Estimates for ideal, clean interfaces

Crystal, Theory, Remark, Separation work [J m-2]
ZrPtGe(100)/MgAu(110) stack, ML-r²SCAN+rVV10, -, 2.52
Fm-3m HoS(100) on I-4 ZnIn2Te4(001), ML-r²SCAN+rVV10, this method failed a lab check: work of separation, 0.91
I4/mcm Zr2Ni(110) on P42/mnm Ti2N(210), ML-r²SCAN+rVV10, -, 3.61
I41md NbP(103) on Im-3m K(100), ML-r²SCAN+rVV10, -, 1.13